Approximate values: calculated results with some random noise added.

For InAs0.25P0.75/In0.1875Al0.6875Ga0.125As on InP(001), the electron barrier from the first layer into the second expected from approximate HSE06 + spin-orbit coupling is about 0.62 eV.
The upper bound on the migration barrier (in all three dimensions) obtained with approximate r2SCAN for Zn migration by the vacancy mechanism in Co (P63/mmc, hcp, on Co's site, paired with a vacancy of Co) is 1.17 eV.
In approximate HSE06, the binding energy (positive if they attract) (between neutral defects) associated with a substitutional tungsten impurity at the hafnium site next to a vacancy on the oxygen sublattice (WHf–VO) in hafnium zirconium oxide (HfZrO4) (Pc, No. 7, ordered alloy structure) is about 1.0 eV.
Approximate HSE06 | a substitutional zirconium impurity at the indium site next to a substitutional zirconium impurity at the indium site (ZrIn–ZrIn) in bixbyite In2O3 (Ia-3, No. 206) | binding energy (positive if they attract) (between neutral defects) | -0.16 eV
Approximate r2SCAN puts the partition energy (inside In0.5Al0.5P less inside In0.5Ga0.5P) for Cl as an interstitial at the interface of In0.5Al0.5P on In0.5Ga0.5P(001) (1.55×10¹⁴ per cm²) at -0.02 eV.
We report the approximate PBE0 transition level above valence band (+1/0) for a substitutional scandium impurity at the hafnium site next to a substitutional yttrium impurity at the hafnium site (ScHf–YHf) in hafnium zirconium oxide (HfZrO4) (Pc, No. 7, ordered alloy structure) (remark: the host may rearrange around Sc_Hf–Y_Hf(+1)) as about 0.62 eV.
The short answer is that the approximate HSE06 binding energy (positive if they attract) (between neutral defects) for a substitutional fluorine impurity at the oxygen site next to a substitutional nitrogen impurity at the oxygen site (FO–NO) in quartz-type GeO2 (remark: F_O–N_O(0) has rearranged away from the named sites) is 4.2 eV.
The approximate r²SCAN (VASP, relaxed) prediction for the shift of the electron barrier of As for Si in the film (site 4, with 6 Ti and 2 Si as neighbours) at a contact of amorphous Ti0.50Si0.50 on Si, sample 15 is about 0.0 eV.
With approximate r²SCAN (VASP, relaxed, spin orbit: False), the segregation energy from the bulk for the indium impurity occupying silicon site 1 in plane 3, surrounded by 4 Si, at an amorphous Ti0.50Si0.50 contact on silicon (sample 3) is -1.3 eV.
